Machine-learning estimates, not calculations

[surrogate HSE06] zircon, ZrSiO4, Ca_Si substitutional defect paired with B substituting for Si at nearest-neighbour distance: fixed-charge binding energy (q = -2) = 0.58 eV
[ML-HSE06] baddeleyite-type HfO2, extra, interstitial Li atom beside a Co interstitial: binding energy (positive if they attract) (Co_i(+1) + Li_i(+1) → Co_i–Li_i(+2)) = -0.07 eV
[ML-predicted HSE06] β-Ga2O3, P_Ga substitutional defect and the In_Ga substitutional defect on neighbouring sites: defect-pair binding energy for In_Ga(0) + P_Ga(0) → In_Ga–P_Ga(0) = 0.14 eV
[ML-estimated HSE06] θ-Al2O3 (space group C2/m), one P atom in place of a host O atom with La occupying one Al site as its nearest neighbour: binding energy, neutral complex from neutral partners = 0.35 eV
[ML-predicted HSE06] rutile SnO2 (space group P42/mnm), Na on Sn's site next to Sr on Sn's site: fixed-charge binding energy (q = -4) = -0.76 eV
[ML-HSE06] 4H-SiC, complex of Ge on the Si site and Te on the C site: energy gain upon Ge_Si(0) + Te_C(+2) → Ge_Si–Te_C(+2) = -0.08 eV
[ML-predicted HSE06] wurtzite AlN, As on N's site next to Zn on Al's site: pair binding energy for a Fermi level at mid-gap = 0.24 eV
[ML-estimated HSE06] bixbyite Y2O3, Hf occupying one Y site immediately neighbouring P at a site normally held by O: binding energy of the complex formed via Hf_Y(0) + P_O(-1) → Hf_Y–P_O(-1) = 0.66 eV
[surrogate HSE06] c-Si, O on Si's site next to interstitial Li: E_B (neutral) = 1.4 eV
[surrogate HSE06] wurtzite BeO (space group P63mc), Ba on Be's site next to interstitial Cu: Fermi-level-dependent binding energy at the conduction band's bottom = 0.41 eV
[ML-HSE06] hexagonal La2O3 (space group P-3m1), first-neighbour pair formed by the Zr_La substitutional defect and Ga on the La sublattice: binding energy with pair and constituents neutral = 0.38 eV
[ML-estimated HSE06] InGaZnO4 (space group P2/m), W-on-In substitution paired with Be at a site normally held by Zn at nearest-neighbour distance, an ordered alloy: energy gain upon Be_Zn(0) + W_In(+3) → Be_Zn–W_In(+3) = 0.16 eV